ML estimates for materials that may not exist:

Te solute in Al at 650 K was studied in ML-DFT (r2SCAN), where its grain-boundary segregation free energy ΔG_seg equals -1.08 eV.